These calculated values have been blurred a little, so none is exact

| formula | symmetry | system | method | remark | result |
|---|---|---|---|---|---|
| β-Si3N4 | - | C_Si-C_Si associate | approximate hybrid DFT (HSE06) | - | (2-/0) thermodynamic transition level above the valence band edge 3.48 eV |
| CaF2 | Fm-3m, cubic | O_F-Y_Ca associate | approximate hybrid DFT (HSE06) | the host may rearrange around O_F–Y_Ca(+2) | (+/2+) thermodynamic transition level below the conduction band edge 7.5 eV |
| bixbyite In2O3 | Ia-3 | F on O's site next to F on O's site | approximate hybrid DFT (HSE06) | - | binding energy (Fermi level at the host's own trapped hole's level, positive = bound) -0.39 eV |
| AlAs | - | V_As-H_i associate | approximate hybrid DFT (HSE06) | - | (2-/-) thermodynamic transition level above the valence band edge 1.8 eV |
| α-quartz SiO2 | P3221 | Al on Si's site next to C on O's site | approximate hybrid DFT (HSE06) | Al_Si–C_O(0) has rearranged away from the named sites | (0/+) thermodynamic transition level above the valence band edge 3.57 eV |
| monoclinic ZrO2 | - | migration of the F_O–V_O pair, q = +1 | approximate DFT (r2SCAN) | - | migration barrier within the (1 0 0) plane 2.82 eV |
| rhombohedral LiTaO3 | - | diffusion of interstitial Zn, q = +2 | approximate hybrid DFT (HSE06) | - | migration barrier within the (0 0 1) plane 1.75 eV |
| InGaZnO4 | P2/m | W on In's site next to interstitial H, an ordered alloy | approximate hybrid DFT (HSE06) | W_In–H_i(+4) may not be converged | (3+/4+) thermodynamic transition level above the valence band edge 1.94 eV |
| GaN | - | Ca_Ga-Mn_Ga associate | approximate hybrid DFT (HSE06) | - | (-/0) thermodynamic transition level above the valence band edge 1.71 eV |
| Si2N2O | Cmc21 | P on Si's site | approximate hybrid DFT (HSE06) | - | (-/+) thermodynamic transition level above the valence band edge 4.05 eV |
| c-BN | - | Be_B-Be_B associate | approximate hybrid DFT (HSE06) | - | binding energy (Be_B[-] + Be_B[-] ⇌ (Be_B–Be_B)[2-], positive = bound) -1.03 eV |
| AlN | - | Hf_Al-Li_Al associate | approximate hybrid DFT (HSE06) | - | binding energy (neutral defects, positive = bound) 4.59 eV |
| monoclinic HfO2 | P2_1/c, monoclinic | F_O-Ti_Hf associate | approximate hybrid DFT (HSE06) | - | binding energy (F_O[+] + Ti_Hf[-] ⇌ (F_O–Ti_Hf)[0], positive = bound) 0.97 eV |
| zinc-blende ZnS | F-43m | Ag on Zn's site | approximate hybrid DFT (HSE06) | - | (0/+) thermodynamic transition level below the conduction band edge 3.57 eV |
| Si | - | Te_Si-Zn_Si associate | approximate hybrid DFT (HSE06) | - | binding energy (Te_Si[2+] + Zn_Si[2-] ⇌ (Te_Si–Zn_Si)[0], positive = bound) 2.13 eV |
| CdTe | - | diffusion of interstitial N, q = 0, unpaired electrons: 1 | approximate hybrid DFT (HSE06) | The search reached its limit of time before it had tried every likely hop, so a lower path is likelier than usual | 3D migration energy barrier Em 0.93 eV |
| beta-Ga2O3 | C2/m, monoclinic | C_O-Li_Ga associate | approximate hybrid DFT (HSE06) | C_O–Li_Ga(+4) has rearranged away from the named sites; C_O(+5) may not be converged | binding energy (Fermi level at the host's own trapped hole's level, positive = bound) 5.74 eV |
| 4H-SiC | - | migration of the Ge_Si–V_Si pair, q = -2, unpaired electrons: 2 | approximate hybrid DFT (HSE06) | - | migration barrier within the (0 0 1) plane 2.79 eV |
| MoS2 | P63/mmc | Hf migration by the interstitial mechanism, bulk 2H, charge 0 | approximate DFT (r2SCAN) | In r2SCAN a form with the displaced host atom further from the guest, or the host further rearranged, lies up to 0.3 eV below the lowest compact form; If the spin changes on the way, to 2 unpaired electrons, the barrier in r2SCAN could be as low as 1.14 eV | migration barrier within the (0 0 1) plane 1.49 eV |
| Ge | - | Ga_Ge-Si_Ge associate | approximate hybrid DFT (HSE06) | - | binding energy (Ga_Ge[-] + Si_Ge[0] ⇌ (Ga_Ge–Si_Ge)[-], positive = bound) 0.12 eV |
| HfSiO4 | I41/amd | Si on Hf's site next to interstitial H | approximate hybrid DFT (HSE06) | - | binding energy (neutral defects, positive = bound) 2.52 eV |
| zinc-blende InP | F-43m | O on P's site next to Si on In's site | approximate hybrid DFT (HSE06) | - | (0/2+) thermodynamic transition level below the conduction band edge 0.44 eV |
| HfZrO4 | Pc, monoclinic | La_Zr-W_Hf associate, an ordered alloy | approximate hybrid DFT (HSE06) | - | binding energy (La_Zr[-] + W_Hf[+] ⇌ (La_Zr–W_Hf)[0], positive = bound) 0.77 eV |
| 2H-WS2 | - | Cl_S-V_W associate | approximate hybrid DFT (HSE06) | - | binding energy (Cl_S[+] + V_W[2-] ⇌ (Cl_S–V_W)[-], positive = bound) 1.88 eV |